Output of a DFT surrogate for possibly hypothetical materials (not calculations):

We ran ML-r2SCAN+rVV10 on amorphous N50Si25H25 at 3.156 g/cm³ (remark: a learned potential made the glass) and found that its average bond length d_avg is 1.677 Å.

When B₀.₅₃Ni₀.₃₁W₀.₁₆ glass is calculated with ML-DFT-r2SCAN (remark: a learned potential made the glass), the average bond length d_avg is 2.299 Å.

When Te₀.₇₄Si₀.₁₅Y₀.₁₁ glass is calculated with ML-r2SCAN+rVV10 (remark: a learned potential made the glass), the average bond length d_avg is 2.694 Å.

We ran ML-r2SCAN+rVV10 on Te₀.₆₂S₀.₃₂Ge₀.₀₆ glass (remark: a learned potential made the glass) and found that its average bond length d_avg is 2.582 Å.